Read every value below as a machine-learned estimate of what the stated method would give, not as a calculation or measurement. Some random noise has been added.

Here the association energy (positive means attraction) for neutral pair from neutral constituents for Ba on Cu's site next to interstitial N in Cu2O (Pn-3m) is given by estimated HSE06 hybrid DFT as 1.7 eV.
In estimated HSE06 hybrid DFT, the binding energy (positive if they attract) (between neutral defects) associated with the Cᵢ–Au_Si pair in zinc-blende SiGe (an ordered alloy) is 1.0 eV.
For the complex formed by As on a lattice site and the Mo interstitial (As_{C}–Mo_{i}) in cubic diamond (C), the complex binding energy (energy cost of separating the pair) for neutral defects at the estimated HSE06 hybrid DFT level of theory is 1.31 eV.
For reference, the estimated HSE06 hybrid DFT incremental binding energy (separate cluster and interstitial minus the combined complex, all neutral) for the Zr_i defect attached to a vacancy with four Te on neighbouring lattice sites in α-Ge is about 1.6 eV.
In the case of the beryllium-on-Si substitution where TiN meets Si(110) (remark: an idealized interface), the energy of segregation (dopant at the optimal interface site minus dopant in the semiconductor) from estimated r2SCAN meta-GGA is -1.8 eV.
Our estimated r2SCAN meta-GGA estimate of the interfacial dopant segregation energy for substitutional beryllium at an interface site in the HfW2/Si(110) stack (remark: an idealized interface) is about -2.2 eV.
The work of separation (relaxed, with the impurity staying on whichever surface gives the lower energy) that estimated r2SCAN+rVV10 assigns to Sb(0001) bonded to Mo-terminated Mo3Si(001) with 6.3 hydrogen atoms per square nanometre in between (remark: this method has passed no lab check, and failed one on pairs that react) is 1.5 J m⁻².
Evaluating the binding energy (positive if they attract) (between neutral defects) for a pair made of a substitutional Sr impurity and an interstitial O atom in diamond (C) with estimated HSE06 hybrid DFT gives about 2.9 eV.
